Surrogate-model predictions

Crystal & Theory & Remark & Work of separation W_sep [J/m2] \\
\hline
titanium (0001) on a Ru-terminated ruthenium monosilicide (111) substrate & estimated r2SCAN+rVV10 & this method has passed no lab check, and failed one on pairs that react & 5.08 \\
film of yttrium dihydride (110) on lead metaantimonate (10-12) & estimated r2SCAN+rVV10 & this method failed a lab check: work of separation & 3.1 \\
Cmcm Y3Ge4(001) on Fm-3m Fe3Al(100) & estimated r2SCAN+rVV10 & - & 2.72 \\
film of Zr5Ge3 (0001) on Ag2BaSnSe4 (010) & estimated r2SCAN+rVV10 & this method failed a lab check: work of separation & 2.25 \\